| compound | space group | system | theory | remark | result |
|---|---|---|---|---|---|
| Co2 Ga1 O6 Sc1 | R3, No. 146 | - | ML-PBEsol+U | - | static ε_r 15 |
| NiSn(TeO3)2 | C2 | at 300 K | ML-r2SCAN+U | - | phonon thermal conductivity of the isotopically pure crystal 1.4 W/m·K |
| Pa2TaIn3O12 | P21 | interstitial Ta | ML-HSE06 | further charges may be stable | E(0/−) - E_VBM 4.0 eV |
| HgI2(001)/ZnFe2O4(110) interface | - | - | ML-r2SCAN+rVV10 with HSE06 band edges | - | VBO (HgI2 − ZnFe2O4) 0.6 eV |